However they are worded, all statements below give machine-learned estimates of the named method's results, not calculations or measurements. Some random noise has been added.

As for the complex formed by As substituting for O and an interstitial B atom in beta-gallium sesquioxide (C2/m), the binding energy Eb for neutral pair from neutral constituents (isolated defects minus complex) with surrogate HSE comes out at about 1.8 eV.
Note on a complex of a zinc-for-silicon substitution and aluminum in an interstitial position in zincblende Si0.5Ge0.5 (F-43m, an ordered alloy): binding energy (positive if they attract) (between neutral defects) with surrogate HSE is 2.3 eV.
At the surrogate HSE level, the association energy (positive = bound) for neutral pair from neutral constituents for the (Mnᵢ + P_O) complex in sinoite (disilicon dinitride oxide) is 4.3 eV.
Applied to the cobalt(0001)/tetragonal zirconia-type zirconia(101) junction incorporating an amount of nitrogen equivalent to 1/4 ML (remark: this method failed a lab check: a work of adhesion's change between two substrates), surrogate r²SCAN+rVV10 gives the relaxed work of separation (impurity left on the energetically preferred surface) as about 1.2 J m-2.
As for the sodium(110)/tin monoxide (001) boundary decorated with carbon at 3.5 atoms per nm² (remark: not checked against measurements), the relaxed separation work (lower of the values for leaving the impurity on the film or on the substrate) with surrogate r²SCAN comes out at 0.0 J m-2.
Applied to an extra zinc atom between lattice sites at the interface of iridium on silicon(110) (remark: an idealized interface), surrogate r²SCAN gives the interface segregation energy as about -2.4 eV.
Density functional theory with surrogate r²SCAN puts the separation energy per unit area (after relaxation, impurity kept on the side that minimizes the energy) for nickel monoaluminide (110) on N-terminated ε-TaN-type tantalum nitride (11-21) with 2.9 atoms/nm² of sulfur trapped beneath the film (remark: not checked against measurements) at 1.2 J m-2.
The surrogate HSE result for the total complex binding energy (summed formation energies of the neutral constituents minus that of the neutral cluster) of the dopant-decorated vacancy NSnV in Ge is about 2.1 eV.
The entry for lithium(110) on dimolybdenum carbide (111) with 4.1 atoms/nm² of hydrogen between them (remark: this method has passed no lab check, and failed one on pairs that react) records the surrogate r²SCAN+rVV10 work of separation (relaxed, with the impurity staying on whichever surface gives the lower energy) as 2.6 J m-2.
For a defect pair of a bismuth-on-selenium substitution and the selenium vacancy in 2H-tungsten(IV) selenide, the surrogate HSE association energy (neutral defects, isolated defects minus complex) is 0.4 eV.
When a complex of an interstitial carbon atom and fluorine on the oxygen site (Cᵢ–F_O) in rutile (TiO₂) is treated with surrogate HSE, the binding energy (energy released on pairing) for neutral pair from neutral constituents is 0.7 eV.
The surrogate HSE binding energy for neutral pair from neutral constituents (positive = bound) for the vacancy–cobalt complex (V_{Sn}–Co_{i}) in α-SnO is 2.5 eV.
Surrogate r²SCAN relaxed work of adhesion for an overlayer of lead(111) on B-terminated zirconium diboride (0001) with boron at a dose of 2.6e14 cm^-2 at the buried interface (remark: not checked against measurements): about 0.8 J m-2.
For palladium(111) deposited over nitrogen at an areal density of 7.4 nm^-2 on molybdenum dioxide (-101) (remark: not checked against measurements), the surrogate r²SCAN relaxed work of adhesion is 0.5 J m-2.
In surrogate HSE, the binding energy (positive means attraction) for neutral defects associated with the Br_{Si}-O_{Si} associate in silicon is about 2.5 eV.
In surrogate r²SCAN, the bulk-to-interface transfer energy (dopant energy at the best interface site minus that in the semiconductor) associated with one copper atom in an interstitial position at the silicon(001) face beneath a layer of Sc₀.₉Al₀.₁O₁.₅ (remark: an idealized interface; a learned potential made the glass) is -1.0 eV.
What does surrogate r²SCAN give for the work of adhesion (energy per area to part the interface into relaxed surfaces, leaving the impurity where the energy is lower) of tin(100) on zirconium nitride (001) with 1.25 ML of hydrogen where the two meet (remark: not checked against measurements)? 0.5 J m-2.
System: a single palladium interstitial at the interface of TaRh₃ on germanium(110) (remark: an idealized interface); functional: surrogate r²SCAN; segregation energy (final minus initial energy as the dopant leaves the semiconductor interior for the best interface site): -1.6 eV.
